Estimated by a model fitted to DFT

- Ce(001)/MgB-terminated MgB2(10−14) (aluminium diboride structure) stack: estimated r²SCAN+rVV10 (remark: this method has passed no lab check, and failed one on pairs that react) work of separation 2.95 J/m²
- Co(0001)/LiTaO3(10−10) (lithium niobate structure) stack: estimated r²SCAN+rVV10 (remark: this method failed a lab check: a work of adhesion's change between two substrates) work of separation 1.38 J/m²
- Pt3Sn(111)/Si-terminated La2SiO5(010) (X1 oxyorthosilicate structure) stack: estimated r²SCAN+rVV10 (remark: this method failed a lab check: a work of adhesion's change between two substrates) work of separation 0.9 J/m²
- rhombohedral LaAlO3(0001)/orthorhombic YFeO3(110) interface: estimated r²SCAN+rVV10 work of separation 3.95 J/m²
- Ru(0001)/Nb-terminated NbB2(0001) (aluminium diboride structure) stack: estimated r²SCAN+rVV10 (remark: this method has passed no lab check, and failed one on pairs that react) work of separation 6.07 J/m²
- tetragonal Ba2Nb5O9(001)/hexagonal YSi2(10-11) interface: estimated r²SCAN+rVV10 work of separation 0.93 J/m²
- cubic ZrC(100)/tetragonal WSi2(001) interface: estimated r²SCAN+rVV10 work of separation 4.25 J/m²
- orthorhombic ScAlN2(100) [wurtzite (11-20)]/orthorhombic TlAgTe(101) interface: estimated r²SCAN+rVV10 work of separation 0.85 J/m²
- cubic Al(111)/hexagonal ThIr5(10-10) interface: estimated r²SCAN+rVV10 work of separation 4.17 J/m²
- I-4 BPO4(100) on Fm-3m Mg2Ge(110): estimated r²SCAN+rVV10 work of separation 1 J/m²
- orthorhombic YSi(001)/orthorhombic YGe(001) interface: estimated r²SCAN+rVV10 work of separation 2.69 J/m²
- P213 PdGa(111) on Fm-3m K2Te(111): estimated r²SCAN+rVV10 (remark: this method failed a lab check: work of separation) work of separation 0.57 J/m²
- orthorhombic Nb2C(100)/cubic ZrIr3(100) interface: estimated r²SCAN+rVV10 work of separation 4.64 J/m²
- I41/amd Sn(101) on Pm-3m TiTc(111): estimated r²SCAN+rVV10 work of separation 3.44 J/m²
- orthorhombic CaAg(010)/hexagonal YB2(11-20) interface: estimated r²SCAN+rVV10 work of separation 1.6 J/m²
- cubic Ca(110)/hexagonal MoTe2(0001) interface: estimated r²SCAN+rVV10 (remark: this method failed a lab check: work of separation) work of separation 0.87 J/m²
- trigonal Ta2N(0001)/cubic HoTl(110) interface: estimated r²SCAN+rVV10 work of separation 3.39 J/m²
- cubic HfC(100)/tetragonal Na4OI2(001) interface: estimated r²SCAN+rVV10 (remark: this method failed a lab check: work of separation) work of separation 0.37 J/m²
- cubic NiAl(110)/tetragonal CuAlTe2(110) interface: estimated r²SCAN+rVV10 (remark: this method failed a lab check: work of separation) work of separation 1.12 J/m²
- orthorhombic NiGe(011)/orthorhombic Ni3B(001) interface: estimated r²SCAN+rVV10 work of separation 4.3 J/m²
- Pm-3m NbO(100) on Cmcm ScGe(111): estimated r²SCAN+rVV10 work of separation 2.98 J/m²
- cubic MgAu(110)/cubic Co2MnGa(110) interface: estimated r²SCAN+rVV10 work of separation 2.65 J/m²
- cubic ZrMo2(110)/orthorhombic Si2N2O(110) interface: estimated r²SCAN+rVV10 (remark: this method failed a lab check: work of separation) work of separation 2.76 J/m²
- cubic ZnS(110)/cubic BaTe(100) interface: estimated r²SCAN+rVV10 work of separation 0.38 J/m²